The numbers that follow are not calculations or measurements: all are machine-learned estimates of what the specified method would give. Some random noise has been added.

In the ML-predicted DFT-r2SCAN description of an interface between NiGe and Si(001) containing one N atom in an interstitial position (remark: an idealized interface), the energy of segregation (dopant at the optimal interface site minus dopant in the semiconductor) is -1.8 eV.
Q: What is the ML-predicted DFT-r2SCAN interface segregation energy (referenced to the dopant inside the semiconductor, negative if the best interface site attracts it) for Mg occupying one Si site located at the Si3Ge(001)/Ta0.8B0.2O2.3 boundary (remark: an idealized interface; a learned potential made the glass)? A: about -2.70 eV.
The ML-predicted DFT-HSE06 prediction for the binding energy of the complex (positive = bound) for neutral pair from neutral constituents of interstitial Cu next to interstitial W in diamond-cubic Ge (Fd-3m) is 0.93 eV.
For a Ru interstitial paired with substitutional Se on the C site in 3C-silicon carbide (F-43m), the ML-predicted DFT-HSE06 pair binding energy (neutral defects, > 0 is attractive) is 0.1 eV.
Q: What is the ML-predicted DFT-HSE06 binding energy (positive if they attract) (between neutral defects) for a complex of a tantalum atom occupying a silicon lattice site and a sodium atom occupying a silicon lattice site in zinc-blende Si0.5Ge0.5 (an ordered alloy)? A: 1.4 eV.
